Machine-learning estimates, not calculations

crystal  symmetry  case  theory  remark  result
wurtzite ZnO  P63mc  one Ge atom in place of a host Zn atom paired with interstitial H at nearest-neighbour distance  surrogate HSE06  shallow levels aren't counted  transition level above valence band (+3/+1) 1.65 eV
rutile SnO2  P42/mnm  vacancy of O next to interstitial vanadium (V, which isn't a vacancy)  estimated HSE06  -  binding energy (positive if they attract) (v_O(+1) + vanadium_i(+2) → v_O–vanadium_i(+3)) 0.42 eV
beta-Ga2O3  -  Ti on Ga's site next to interstitial Co  surrogate HSE06  -  energy gain upon Ti_Ga(0) + Co_i(+1) → Ti_Ga–Co_i(+1) 0 eV
2H-MoS2  -  Zn_Mo-V_S pair  ML-HSE06  -  energy released by the reaction Zn_Mo(-2) + v_S(-1) → Zn_Mo–v_S(-3) 0.35 eV
wurtzite GaN  -  nearest-neighbour pair of interstitial Be and Si occupying one Ga site  surrogate HSE06  shallow levels aren't counted  +3/+1 ionization level above the VBM 2.81 eV
ZnTe  F-43m  Sb migration by the interstitial mechanism, zinc-blende, charge +1  ML-estimated r2SCAN  -  energy barrier for diffusion (excluding formation) 0.65 eV
zinc-blende ZnSe  -  vacancy-assisted Ta on Zn sites (with V_Zn) with charge +1  ML-estimated r2SCAN  -  kinetic barrier to long-range diffusion 1.7 eV
wurtzite AlN  P63mc  S substituting for N next to Sn at an Al site  estimated HSE06  -  fixed-charge binding energy (q = +2) -0.8 eV
4H-carborundum  -  vanadium interstitial next to the Na interstitial  ML-predicted HSE06  -  Eb for Na_i^{+} + vanadium_i^{-} → (Na_i-vanadium_i)^{0} (isolated defects minus complex) 1.11 eV
α-quartz SiO2  P3221  Cd in place of one Si atom paired with F substituting for O  estimated HSE06  -  binding energy (positive if they attract) (Cd_Si(-1) + F_O(+1) → Cd_Si–F_O(0)) 2.85 eV
rhombohedral LaAlO3  -  B on La's site next to Se on O's site  estimated HSE06  -  binding energy when E_F lies at the valence band's top 1.88 eV
sapphire (Al2O3)  -  substitutional Na on the Al sublattice next to Zr replacing an Al atom  ML-HSE06  -  binding energy for all-neutral constituents 5.86 eV
anatase (TiO2)  -  substitutional Te on the O site as a nearest neighbour of one In atom in place of a host Ti atom  estimated HSE06  -  pair binding energy for a Fermi level at mid-gap 0.5 eV
zinc-blende InP  F-43m  interstitial F next to interstitial F  surrogate HSE06  -  complex binding energy with E_F at the conduction band's bottom -0.08 eV
bulk 2H-WSe2  -  substitutional Ca on the W site directly beside Ca occupying one W site  ML-HSE06  -  pair binding energy at total charge -1 1.64 eV
CdTe  -  Sb_i^+2, zinc-blende  ML-predicted HSE06  -  migration barrier 0.82 eV
cubic boron arsenide  -  complex of interstitial vanadium and substitutional lutetium on the boron site  ML-HSE06  -  E_bind (positive = bound) for (Lu(B)–vanadium(i))[+] formed from Lu(B)[0] + vanadium(i)[+] 0.49 eV
β-Si3N4  -  Ti occupying one Si site as a nearest neighbour of Na on the Si sublattice  ML-HSE06  -  binding energy (positive if they attract) (Na_Si(+1) + Ti_Si(0) → Na_Si–Ti_Si(+1)) 0.56 eV
ZB GaAs  -  interstitial Ni beside a Be interstitial  ML-estimated HSE06  shallow levels aren't counted  location of ε(+2/0) above the valence band edge 0.93 eV
HfO2  Pca21  complex of Na at a Hf site and a Na atom at an interstitial site  ML-predicted HSE06  shallow levels aren't counted  location of ε(+2/+1) above the valence band edge 0.52 eV
alpha-quartz GeO2  P3121  Li interstitial beside a C interstitial  surrogate HSE06  -  complex binding energy, C_i(0) + Li_i(+1) → C_i–Li_i(+1) 0.86 eV
wurtzite BeO  -  O monovacancy as a nearest neighbour of substitutional Si on the Be site  estimated HSE06  shallow levels aren't counted  CBM-referenced depth of ε(-1/-2) 2.24 eV
cubic diamond (C)  -  complex of a missing carbon atom and a Mn_i interstitial  estimated HSE06  -  binding energy (positive if they attract) (v_C(0) + Mn_i(+1) → v_C–Mn_i(+1)) 7.24 eV
diamond cubic Si  Fd-3m  interstitial Cu next to interstitial Cu  ML-predicted HSE06  -  binding energy (positive if they attract) (Cu_i(0) + Cu_i(0) → Cu_i–Cu_i(0)) 0.63 eV
zinc-blende GaSb  -  +2 state of Ca(Ga) diffusing via V(Ga)  ML-estimated HSE06  -  migration enthalpy 1.82 eV
HfZrO4  Pc  Mg at a Zr site beside Ca substituting for Hf, an ordered alloy  surrogate HSE06  -  binding energy, neutral complex from neutral partners 1.3 eV
WC-type TaN  -  vacancy-mediated Sc_Ta (V_Ta partner)  estimated r2SCAN  -  diffusion barrier 3.65 eV
bulk hexagonal BN  -  substitutional Ca on the B sublattice next to Zr at a B site  estimated HSE06  shallow levels aren't counted  +1/0 level, VBM-referenced 1.58 eV
monoclinic ZrO2  -  W on the Zr site beside Nb replacing a Zr atom  surrogate HSE06  -  stabilization energy of the pair in Nb_Zr(-1) + W_Zr(-1) → Nb_Zr–W_Zr(-2) -0.08 eV
fcc Rh  -  La_Rh–V_Rh complex  ML-estimated r2SCAN  -  migration enthalpy 2.21 eV
litharge-type SnO  -  Al_Sn-Si_O complex  ML-predicted HSE06  -  defect-pair binding energy for Al_Sn(-1) + Si_O(+4) → Al_Sn–Si_O(+3) 2.07 eV
CaF2  Fm-3m  Ge migration by the vacancy mechanism, fluorite-type, on Ca's site, paired with a vacancy of Ca, charge 0  ML-predicted r2SCAN  -  migration barrier 1.99 eV